ML-r²SCAN+rVV10 gives Mg$_{2}$Zn$_{2}$Bi$_{3}$SbSe$_{10}$ (P4/n, no. 85) (temp. 300 K) a wave-like tunneling share of κ$_{L}$ in percent of 20.8.